To the reader: each result here is what a machine-learned model estimates the named functional would give, not a calculation or measurement. Some random noise has been added.

For a pair made of an interstitial palladium atom and an interstitial boron atom in zinc-blende SiGe (#216, compositionally ordered alloy), the complex binding energy for neutral defects (positive means attraction) expected from ML-HSE06 is 1.6 eV.
With ML-HSE06, the pair binding energy (neutral pair from neutral constituents, positive means attraction) for a pair made of a Bi-on-Si substitution and a Ta-on-Si substitution (BiSi–TaSi) in zinc-blende SiGe (F-43m, no. 216, ordered alloy) is 0.59 eV.
For reference, the ML-HSE06 complex binding energy (neutral pair from neutral constituents, positive if bound) for a nearest-neighbor H(Ge)–Re(Ge) pair in α-Ge is 1.68 eV.
As for a complex of N in an interstitial position and substitutional vanadium in diamond cubic Si, the association energy (positive means attraction) for neutral defects with ML-HSE06 comes out at 2.72 eV.
If ML-HSE06 is used for the iron interstitial bound to a cluster of two Sn substituted next to a vacancy in Si, the resulting trap binding energy (last interstitial only, all species neutral, positive if trapped) is 2.3 eV.
Note that the ML-HSE06 complex binding energy for neutral pair from neutral constituents (isolated defects minus complex) for interstitial B next to interstitial Mo in diamond-cubic Ge (Fd-3m) is about 2.32 eV.
As for the vacancy-dopant cluster Sb2AlV in silicon, the overall cluster binding energy (all species neutral, positive when more stable than the fully separated parts) with ML-HSE06 comes out at 5.1 eV.
We consider the complex formed when an interstitial aluminum atom joins the vacancy-dopant cluster BeV in diamond cubic Si (Fd-3m, #227), for which the ML-HSE06 sequential binding energy (energy with which the preformed neutral cluster holds one further neutral interstitial) is 5.2 eV.
For Zn<sub>i</sub>–Bi<sub>Ge</sub> in α-Ge, the binding energy (positive if they attract) (between neutral defects) expected from ML-HSE06 is 0.2 eV.
Question: For a dopant-vacancy complex of composition P3V in silicon-I after capturing titanium at an interstitial site, what is the incremental binding energy (separate cluster and interstitial minus the combined complex, all neutral) in ML-HSE06? Answer: 2.76 eV.
Entry for the complex formed when an extra palladium atom between lattice sites joins a cluster of one Te substituted next to a vacancy in diamond-cubic Ge: ML-HSE06 trap binding energy (last interstitial only, all species neutral, positive if trapped) = about 2.88 eV.
System: the Ba–Zr complex (Ba(Si)–Zr(Si)) in diamond cubic Si; functional: ML-HSE06; association energy (neutral pair from neutral constituents, isolated defects minus complex): 2.7 eV.
Note on a vacant site bordered by one Be and two S in substitutional positions in diamond cubic Si (Fd-3m): total neutral-cluster binding energy with ML-HSE06 is about 7.08 eV.
With the ML-HSE06 functional, the binding energy (positive if they attract) (between neutral defects) for interstitial Co next to interstitial Ti in diamond cubic Si (Fd-3m) works out to 1.4 eV.
For the binding energy (positive if they attract) (between neutral defects) of Cl on Si's site next to interstitial Sc in diamond cubic Si (Fd-3m), ML-HSE06 yields 2.45 eV.
With exchange and correlation described by ML-HSE06, the interstitial trapping energy (energy before capture minus energy after, neutral charge states throughout) for an interstitial zirconium atom held at a vacancy decorated with three Be on adjacent substitutional sites in diamond cubic elemental silicon (#227) is about 2.9 eV.
